Estimates for ideal, clean interfaces

When a BaBr2 (101)/hexagonal GaN (10-10) stack is calculated with surrogate r²SCAN+rVV10, the work of interfacial separation is 0.86 J m-2.
We ran surrogate r²SCAN+rVV10 on a ScAl3N4 (010) [wurtzite (11-20)]/BiGaO3 (001) stack and found that its work of interfacial separation is 1.8 J m-2.
We ran surrogate r²SCAN+rVV10 on Im-3m Fe(110) on R-3m RbSmS2(0001) (remark: this method failed a lab check: work of separation) and found that its work of interfacial separation is 0.37 J m-2.
We ran surrogate r²SCAN+rVV10 on a Zn2PN3 (100)/GaPO4 (10-10) stack and found that its work of interfacial separation is 0.66 J m-2.
We ran surrogate r²SCAN+rVV10 on a NbAs (101)/CaZn2P2 (0001) stack (remark: this method failed a lab check: work of separation) and found that its work of interfacial separation is 1.22 J m-2.
We ran surrogate r²SCAN+rVV10 on Cmc21 Mg2PN3(100) on P-3m1 MgO2H2(0001) and found that its work of interfacial separation is 1.2 J m-2.
We ran surrogate r²SCAN+rVV10 on R-3m BaTiF6(10-10) on I-42d CaGeN2(110) and found that its work of interfacial separation is 1.05 J m-2.
When a HoTe (100)/ScSb (100) stack is calculated with surrogate r²SCAN+rVV10, the work of interfacial separation is 1.32 J m-2.
We ran surrogate r²SCAN+rVV10 on a Pd7Se4 (010)/Sr2SnS4 (100) stack (remark: this method failed a lab check: work of separation) and found that its work of interfacial separation is 1.02 J m-2.
When P21212 Pd7Se4(010) on R-3m RbHoS2(0001) is calculated with surrogate r²SCAN+rVV10 (remark: this method failed a lab check: work of separation), the work of interfacial separation is 0.42 J m-2.
We ran surrogate r²SCAN+rVV10 on Ba (110) in contact with TaSi2 (0001) (remark: this method has passed no lab check, and failed one on pairs that react) and found that its work of separation (WoS) is 1.99 J m-2.
When a cubic ZrO2 (111)/cubic C (100) stack is calculated with surrogate r²SCAN+rVV10, the work of interfacial separation is 2.41 J m-2.
We ran surrogate r²SCAN+rVV10 on a Ta (111)/Mg3Sb2 (10-11) stack (remark: this method failed a lab check: work of separation) and found that its work of interfacial separation is 2.24 J m-2.
When P42/mnm TaO2(100) on R-3m Bi4Te3(10-14) is calculated with surrogate r²SCAN+rVV10 (remark: this method failed a lab check: work of separation), the work of interfacial separation is 0.63 J m-2.
When a Ti5Si4 (100)/Pr2O2S (0001) stack is calculated with surrogate r²SCAN+rVV10 (remark: this method failed a lab check: work of separation), the work of interfacial separation is 1.75 J m-2.
When F-43m InAs(110) on Pnma Ca2Si(011) is calculated with surrogate r²SCAN+rVV10, the work of interfacial separation is 1.29 J m-2.
We ran surrogate r²SCAN+rVV10 on a Pt2Si3 (0001)/YB4 (100) stack and found that its work of interfacial separation is 2.95 J m-2.
When a SrSe (100)/rhombohedral GeTe (11-20) stack is calculated with surrogate r²SCAN+rVV10, the work of interfacial separation is 0.44 J m-2.
When a RbNdS2 (10-14)/As2Se3 (010) stack is calculated with surrogate r²SCAN+rVV10, the work of interfacial separation is 0.37 J m-2.
When P42/mnm RuO2(110) on P63/mmc AuSn(10-11) is calculated with surrogate r²SCAN+rVV10, the work of interfacial separation is 1.78 J m-2.
We ran surrogate r²SCAN+rVV10 on a CoB (110)/TbTe (100) stack and found that its work of interfacial separation is 2.14 J m-2.
We ran surrogate r²SCAN+rVV10 on an YNi2 (111)/Xe (110) stack (remark: this method failed a lab check: work of separation) and found that its work of interfacial separation is 0.22 J m-2.
When Fddd TiSi2(010) on Fm-3m SrF2(110) is calculated with surrogate r²SCAN+rVV10 (remark: this method failed a lab check: work of separation), the work of interfacial separation is 0.62 J m-2.
We ran surrogate r²SCAN+rVV10 on P63/mmc Mg(10-10) on I4/mcm Ta2Ni(101) and found that its work of interfacial separation is 2.82 J m-2.